To the reader: each result here is what a machine-learned model estimates the named functional would give, not a calculation or measurement. Some random noise has been added.

[ML-predicted DFT-HSE06] The pair binding energy (neutral pair from neutral constituents, positive means attraction) for a Cr substitutional next to a Li substitutional in Ge (germanium) is about 1.3 eV.
Our ML-predicted DFT-HSE06 estimate of the binding energy (positive if they attract) (between neutral defects) for As on Si's site next to N on Ge's site in zinc-blende SiGe (F-43m, an ordered alloy) is 1.93 eV.
For the B_i defect trapped by a vacant site bordered by two Se in substitutional positions in Ge (remark: all defects neutral), the binding energy of the added interstitial at the ML-predicted DFT-HSE06 level of theory is 4.25 eV.
When Si-I containing the H interstitial attached to a vacancy with four P on neighbouring lattice sites is treated with ML-predicted DFT-HSE06, the sequential binding energy (energy with which the preformed neutral cluster holds one further neutral interstitial) is 2.1 eV.
The ML-predicted DFT-HSE06 data give the E_bind for neutral pair from neutral constituents (energy released on pairing) for a complex of a tungsten-for-silicon substitution and interstitial iron in zinc-blende SiGe (an ordered alloy) as 2.1 eV.
The association energy (neutral defects, isolated defects minus complex) for P on Ge's site next to interstitial Cr in diamond-cubic Ge (Fd-3m), according to ML-predicted DFT-HSE06, is 0.64 eV.
With exchange and correlation described by ML-predicted DFT-HSE06, the overall cluster binding energy (all species neutral, positive when more stable than the fully separated parts) for a vacancy whose nearest neighbours include two In and one Bi in diamond-cubic Ge (Fd-3m) is 3.9 eV.
Next is Au on Si's site next to interstitial F in zinc-blende SiGe (F-43m, an ordered alloy), where ML-predicted DFT-HSE06 puts the binding energy of the complex (positive = bound) for neutral defects at 0.7 eV.
The ML-predicted DFT-HSE06 result for the binding energy (positive if they attract) (between neutral defects) of the (Ag$_\text{Si}$–Sc$_\text{i}$) defect complex in Si-I is about 2.2 eV.
For the binding energy (positive if they attract) (between neutral defects) of interstitial H next to interstitial Na in diamond-cubic Ge (Fd-3m), ML-predicted DFT-HSE06 yields 0.8 eV.
Result for a Co substitutional on Si next to a Co interstitial defect in zinc blende SiGe (F-43m, #216, atomically ordered alloy), ML-predicted DFT-HSE06 level, association energy (energy cost of separating the pair) for neutral defects: 2.2 eV.
For reference, the ML-predicted DFT-HSE06 stepwise interstitial binding energy for interstitial Fe held at a monovacancy with one P substituted in its first shell in diamond cubic elemental silicon (No. 227) (remark: all defects neutral) is 4.0 eV.
